Surrogate-model predictions

Im-3m Fe(100) on P63/mmc Re(0001); estimated r²SCAN+rVV10; interfacial work of separation 4.62 J/m²
SrNb4O6 (001)/MgI2 (01-11); estimated r²SCAN+rVV10 (remark: this method failed a lab check: work of separation); interfacial work of separation 0.86 J/m²
InGaN2 (100) [wurtzite (11-20)]/InP (110); estimated r²SCAN+rVV10; interfacial work of separation 1.43 J/m²
Sb2TeSe2 (0001)/AlF3 (01-12); estimated r²SCAN+rVV10; interfacial work of separation 0.21 J/m²